Values estimated by a neural network for known or invented materials

Zr5Co2Ge(001) surface (#140) by ML-DFT-LDA => electron work function 4.29 eV
PtSe2(0001) on ScAlO3(001) by ML-r2SCAN+rVV10 (remark: this method failed a lab check) => work of separation per unit area 0.41 J/m^2
In2Rh3As3 (#71) by ML-r²SCAN => E_f -0.39 eV per atom
H-terminated diamond(001)–RuSb interface by ML-r2SCAN with HSE06 band edges (remark: this method failed a lab check) => φBn 4.91 eV
Dy3O4F (R-3m) by ML-r²SCAN => G 60 GPa
Sc3Hf gate electrode on amorphous ZrO2 by ML-r²SCAN (remark: a learned potential made the glass) => unrelaxed Wad 4.93 J/m^2
Rh(111) on Al-ended Ti2AlN(0001) (211 MAX structure) by ML-r2SCAN+rVV10 (remark: this method failed a lab check) => interface separation energy 5.07 J/m^2
AlSr3Pd (#107) by ML-r2SCAN+rVV10 => bulk elastic modulus 25.5 GPa
Ir(111) on top of fluorite-type CaF2(111) by ML-r2SCAN+rVV10 with HSE06 band edges => φBn 4.59 eV
BeSnAs2 (#122), vacant tin site (Va_Sn) by ML-r2SCAN+rVV10 with HSE06 band edges (remark: further charges may be stable) => donor level (+1/0) above Ev 0.03 eV
Mo(110) on top of ilmenite-type ZnTiO3(10−14) by ML-r2SCAN+rVV10 (remark: this method failed a lab check) => interface separation energy 2.09 J/m^2
SnW gate electrode on amorphous Al2O3 by ML-r²SCAN (remark: a learned potential made the glass) => unrelaxed Wad 0.35 J/m^2
In4PdO8(110) surface (#65) by ML-r2SCAN+U+rVV10 => ionization energy 6.16 eV
magnesium selenide (#216), magnesium self-interstitial (Mg_i) by ML-r2SCAN with HSE06 band edges (remark: further charges may be stable) => donor level (+1/0) above Ev 3.40 eV
amorphous MgGeOx (Mg:Ge = 57:43) by ML-HSE (remark: a learned potential made the glass) => estimated E_gap (incl. tail states) 4.58 eV
Cu2TiS3 (#9), vacant sulfur site (Va_S), growth conditions giving the lowest defect formation energy by ML-r2SCAN+rVV10 with HSE06 band edges (remark: further charges may be stable) => formation energy with the Fermi level at midgap 2.22 eV
Li2Ti3RhO8 (#12) by ML-r2SCAN+U => hole mass 4.9 m₀
IrGe(001) on SrTiO3(110) by ML-r2SCAN+rVV10 (remark: this method failed a lab check) => work of separation per unit area 1.12 J/m^2
Sr4ZnO5 (P-3m1), F on O's site by ML-r2SCAN with HSE06 band edges (remark: further charges may be stable) => donor level (+1/0) above Ev 4.02 eV
a-SiO2/(Rb,Sr)Ox/a-HfO2 (interlayer with Rb:Sr = 50:50 and 10.9×10¹⁴ cations cm⁻²) by ML-r²SCAN (remark: a learned potential made the glass; this method failed a lab check; the HfO2 is largely crystalline) => ΔVth -1.766 V
amorphous Sb68Ge13Se19 by an ML model of a learned potential => density ρ 5.74 g/cm³
MgBeSiC2 (#156), antisite beryllium on the carbon sublattice (Be_C) by ML-r2SCAN with HSE06 band edges (remark: further charges may be stable) => donor level (+1/0) above Ev 0.80 eV
LiC(101) on GaAs(100) by ML-r2SCAN+rVV10 (remark: this method failed a lab check) => work of separation per unit area 0.75 J/m^2
Ba4Pa2O9 (Cmm2) by ML-r²SCAN => hole mass 3.23 m₀
Sr2BO (#12) by ML-r2SCAN+rVV10 => bulk elastic modulus 29.5 GPa
β-AlIn0.25Ga0.75O3/β-Al0.25In0.25Ga1.5O3, coherently strained to (001)-oriented β-Al1.5In0.25Ga0.25O3 by an ML model of a dielectric-dependent hybrid+SOC (remark: this method failed a lab check) => ΔEv (β-AlIn0.25Ga0.75O3 relative to β-Al0.25In0.25Ga1.5O3) -0.16 eV
Ba2HfTe2S2 (#139) by ML-r2SCAN+rVV10 (remark: without LO-TO splitting) => maximum zone-center phonon frequency (no LO-TO splitting) 329 cm-1
amorphous S75Al25 oxynitride with 11% N by ML-r²SCAN (remark: a learned potential made the glass) => estimated E_gap (incl. tail states) 3.80 eV
Cu2MgSiTeSe3 (#8), carbon at the selenium position (C_Se) by ML-r2SCAN with HSE06 band edges (remark: further charges may be stable) => acceptor level (0/-1) above Ev 0.37 eV
amorphous P–Te (15 at.% P and 85 at.% Te) by ML-r2SCAN with HSE06's shift (remark: a learned potential made the glass; this method failed a lab check) => estimated Tauc gap 0.48 eV
HgZn4Se5 (#160), T = 300 K by ML-r2SCAN+rVV10 => phonon thermal conductivity of the isotopically pure crystal 2.90 W/m-K
Ba3Ir2H12 (#164) by ML-r²SCAN => high-frequency dielectric constant ε∞ 3.87